amorphous ScPO4 on GaN by ML-r2SCAN with hybrid band edges (remark: a learned potential made the glass; this method failed a lab check) → conduction band offset (ScPO4 minus GaN) 3.45 eV
TaN2Se3 (R-3m) by ML-r2SCAN+rVV10 → predicted VBM–CBM gap 0.00 eV
Ca2RhIn (Cm), (010) surface by ML-r2SCAN+rVV10 → work function 3.21 eV
CaSiN(201) (C2/m) by ML-r²SCAN → surface energy γ 0.79 J/m2
calcium gallate (P2_1/m), Ca self-interstitial by ML-HSE (remark: further charges may be stable) → E(+/0) - E_VBM 5.03 eV
P-3m1 Ta2C (01-11) deposited on P6_3/mmc GaSe (0001) by ML-r2SCAN+rVV10 with HSE06 band edges (remark: this method failed a lab check) → Schottky barrier height for electrons 0.63 eV
MoFeF4 (C2/m) by ML-r2SCAN+rVV10 → average electron effective mass 0.88 m_0
Te49Ge24Se19S8 glass by ML-r2SCAN+rVV10 (remark: a learned potential made the glass) → Young's modulus E 18.2 GPa